* ZnGaAlTeS3 (space group R-3), T = 300 K: ML-r²SCAN+rVV10 isotopically pure lattice thermal conductivity 6 W/(m K)
* CaPd2Zn2 (space group I4/mmm), (1 0 3) surface plane: ML-r2SCAN meta-GGA surface energy 1.0 J/m²
* Fe0.38Co0.23B0.39 amorphous alloy: ML-r2SCAN meta-GGA (remark: a learned potential made the glass; the modulus is about 15% above a fully relaxed glass's) Young's modulus 223 GPa
* platinum(IV) oxide (PtO2) (space group C2), (0 0 1) surface plane, from the bulk band edges: ML-r2SCAN meta-GGA ionization energy 7.8 eV
* Ta solute in Al at 800 K: ML-r2SCAN meta-GGA free energy of segregation to grain boundaries -0.3 eV
* amorphous Te43Fe39Y18 oxide: ML-HSE06 hybrid DFT (remark: a learned potential made the glass) estimated gap with tail states 3.7 eV
* a-Zr0.8Si0.05H0.15 (2.274 g/cc): ML-r²SCAN+rVV10 (remark: a learned potential made the glass) formation energy -0.1 eV/atom
* a-S-Sb-Se (10 at.% Sb and 10 at.% Se, balance S): ML-r²SCAN+rVV10 (remark: a learned potential made the glass) formation energy 0.1 eV/atom
* amorphous As23Si21S56: an ML model of a learned potential density 2.2 g/cm³
* aluminum arsenide/Zn0.5Cd0.5Se0.5625Te0.4375 interface (substrate: GaSb(110)): ML-HSE06 + SOC (remark: this method failed a lab check) electron barrier from the first layer into the second -0.2 eV
* In0.1875Ga0.8125P/Al0.25Ga0.75As interface (substrate: GaAs(001)): ML-HSE06 + SOC (remark: this method failed a lab check) hole barrier from the first layer into the second -0.2 eV
* F-43m NbFeSb(110) on Amm2 BaTiO3(010): ML-r²SCAN+rVV10 with HSE06 band edges valence offset (film less substrate) 3.0 eV
* Y3Pt/a-Al2O3 stack, interfacial oxygen 2 nm⁻²: ML-r2SCAN meta-GGA (remark: a learned potential made the glass; this method failed a lab check) effective work function 3.3 eV
* La2MoAu2N2 (space group P63/mmc): ML-r2SCAN meta-GGA shear modulus 37 GPa
* Hf3O4H4 (space group P21/m): ML-r2SCAN meta-GGA bulk modulus 191 GPa
* R-3m KYS2(10-14)/I41/a calcium tungstate (112) heterointerface: ML-r²SCAN+rVV10 with HSE06 band edges valence offset (film less substrate) 2.7 eV